| formula | method | remark | electron barrier [eV] |
|---|---|---|---|
| Cmcm CaAg(010) on Fd-3m ZnGa2O4(111) | ML-r²SCAN+rVV10 with HSE06 band edges | this method failed a lab check | 0.08 |
| Fm-3m Rh(110) on P63mc CdSe(11-20) | ML-r²SCAN+rVV10 with HSE06 band edges | this method failed a lab check | -0.07 |
| Pm-3m ScPt(110) on Pnma SrSnO3(101), fit 2 | ML-r²SCAN+rVV10 with HSE06 band edges | this method failed a lab check | -0.12 |
| tetragonal BaCu2O2(112) with an orthorhombic PtSi(011) overlayer | ML-r²SCAN+rVV10 with HSE06 band edges | this method failed a lab check | 0.85 |
| cubic Cu3TaS4(100) with a tetragonal Ti5Te4(110) overlayer | ML-r²SCAN+rVV10 with HSE06 band edges | this method failed a lab check | 1.04 |
| tetragonal ZnIn2Te4(100) with a cubic YNi2(100) overlayer | ML-r²SCAN+rVV10 with HSE06 band edges | this method failed a lab check | 0.59 |
| cubic SiC2N4(110) with a tetragonal La2BiO2(101) overlayer | ML-r²SCAN+rVV10 with HSE06 band edges | this method failed a lab check | 2.44 |
| P63/mmc Ti2AlN(0001) on C2/c CaGa4O7(110) | ML-r²SCAN+rVV10 with HSE06 band edges | this method failed a lab check | 0.11 |
| orthorhombic Y3TaO7(110) with a tetragonal RuO2(100) overlayer | ML-r²SCAN+rVV10 with HSE06 band edges | this method failed a lab check | 2.82 |
| tetragonal Cu2ZnSiTe4(103) with an orthorhombic Co2Si(001) overlayer | ML-r²SCAN+rVV10 with HSE06 band edges | this method failed a lab check | 0.63 |
| rhombohedral KErS2(10-14) with an orthorhombic Mo2C(010) overlayer | ML-r²SCAN+rVV10 with HSE06 band edges | this method failed a lab check; 4f levels left out | 0.74 |
| tetragonal YVO4(100) with a cubic VN(100) overlayer | ML-r²SCAN+rVV10 with HSE06 band edges | this method failed a lab check | 0.30 |
| cubic GaAs(110) with a cubic Co2MnSi(211) overlayer | ML-r²SCAN+rVV10 with HSE06 band edges | this method failed a lab check | 0.56 |
| hexagonal LiNbO2(0001) with an orthorhombic NiSb2(110) overlayer | ML-r²SCAN+rVV10 with HSE06 band edges | this method failed a lab check | 2.27 |
| orthorhombic Y3TaO7(010) with a cubic SrHg(111) overlayer, lattice match 3 | ML-r²SCAN+rVV10 with HSE06 band edges | this method failed a lab check | 0.59 |
| monoclinic GdNbO4(110) with a rhombohedral SrSn2As2(0001) overlayer | ML-r²SCAN+rVV10 with HSE06 band edges | this method failed a lab check; 4f levels left out | 2.09 |